## (NH4)2PdCl6 [Fm-3m]
ML-HSE06 results
estimated band gap: 2.04 eV

## Cu₅(BO₃)Se [Pnma]
ML-HSE06 results
estimated band gap: 1.47 eV

## BiMoO₄ [C2/c]
ML-HSE06 results
estimated band gap: 0.89 eV

## Na3Sr2U4Tl9Se18 [F222]
ML-HSE06 results
estimated band gap: 1.48 eV

## Sr₅PbB₂N₄ [I4/mmm]
ML-HSE06 results
estimated band gap: 0.22 eV

## Ca₅Rh₂Se₂S₆ [P3̄m1]
ML-HSE06 results
estimated band gap: 1.46 eV

## ordered Li₀.₅Na₀.₅AcO₂ [P2₁]
ML-HSE06 results
estimated band gap: 4.27 eV

## CuCr2WO8 [Cmmm]
ML-HSE06 results
estimated band gap: 0.03 eV

## NiCrTiS₄ [Cm]
ML-HSE06 results
estimated band gap: 0.70 eV

## Y₂B₃Ti(PO₄)₆ [R3]
ML-HSE06 results
estimated band gap: 2.93 eV

## AgPoBr₃ [I4₁md]
ML-HSE06 results
estimated band gap: 1.63 eV

## Y2Al3Ga3B2O15 [P-1]
ML-HSE06 results
estimated band gap: 6.35 eV

## AgZn₃Pd(PO₄)₃ [C2/c]
ML-GW (G0W0 from r2SCAN) results
estimated band gap: 3.43 eV

## KCsSe [P21/m]
ML-G0W0 with spin-orbit coupling results
estimated band gap: 3.78 eV

## Ca4InNbO8 [P21/c]
ML-HSE06 results
estimated band gap: 4.99 eV

## Bi₂MgO₄ [Pbcn]
ML-HSE06 results
estimated band gap: 3.18 eV

## BaFeZn₂Ge [P4/mmm]
ML-HSE06 results
estimated band gap: 0.00 eV

## SmKS₂ [R3̄m]
ML-HSE06 results
remark: 4f levels left out
estimated band gap: 3.16 eV

## LiAlO2 [C2/c]
ML-HSE06 results
estimated band gap: 8.11 eV

## C17H10FN3O2 [P-1]
ML-HSE06 results
estimated band gap: 3.02 eV

## Ag7ClSi2O8 [Pm]
ML-HSE06 results
estimated band gap: 0.92 eV

## TmVMoBrO5 [C2/m]
ML-HSE06 results
remark: 4f levels left out
estimated band gap: 1.74 eV

## Cs₄Ac₃BiS₈ [R3̄m]
ML-HSE06 results
estimated band gap: 3.33 eV

## CsMnPuS₃ [Cmcm]
ML-HSE06 results
estimated band gap: 1.67 eV